Crystal	Symmetry	Method	Absorptive part ε2 of the interband dielectric function averaged from 800 to 2500 nm
LiTi₄Cu₄	I4/mmm	ML-r2SCAN+rVV10	36
Y₅Cu₄Zn	P4/mmm	ML-r2SCAN	31
Ta₃Cr₄Co	Pmmm	ML-r2SCAN	36
NbCo₂Rh	P4/mmm	ML-r2SCAN	26
Mn₇MoP₂Te₂	I4/mmm	ML-r2SCAN	25
BaMn₂Al₉	P6/mmm	ML-r2SCAN	26
Mg2IrSi2	P4/mbm	ML-r2SCAN	7
Ir₃Zn₂Sn	Cmmm	ML-r2SCAN	17
Y₃Ir₂Ga₉	Immm	ML-r2SCAN	30
Eu₆Al₂OGe	Fm-3m	ML-r2SCAN	21
TiPt₆Cu₅	R3m	ML-r2SCAN	47
Sr3La2In8Au2C	R3m	ML-r2SCAN	32
La₂Ru₅Cr₉	I4/mmm	ML-r2SCAN	47
NbIr₅Al₄	P4/mmm	ML-r2SCAN	18
La₂Pd₂Al₃	C2/m	ML-r2SCAN	39
La₂Pt₃Mg	R-3m	ML-r2SCAN	36
Na2Y2Bi2O	I4/mmm	ML-r2SCAN	6
Pu₄Ru₇Ge₆	Im-3m	ML-r2SCAN	39
ScRhIrAl	Pmmm	ML-r2SCAN	40
Ni₂PtSe₂	P4/mbm	ML-r2SCAN	37
Sr5In10Sn3Bi6	Pbam	ML-r2SCAN	48
HfMnAu4	P4/mmm	ML-r2SCAN	21
Pd2HfSn	P4/mmm	ML-r2SCAN	25
MgMoMn₂Cu₂Al₂	P-4m2	ML-r2SCAN	33
Sc₆Ni₅	Immm	ML-r2SCAN	33
LaSi	Pnma	ML-r2SCAN	24
LaMg₂Ni₂Sn₂	R-3m	ML-r2SCAN	22
RuAgP	P4/nmm	ML-r2SCAN	12
SrAu2Al3	P6/mmm	ML-r2SCAN	31
BaRuPdSn₂	P1	ML-r2SCAN	27
Ti3NbAl3Pd	Pmmm	ML-r2SCAN	45
Sr₂PdPt₃As₄	P-4m2	ML-r2SCAN	32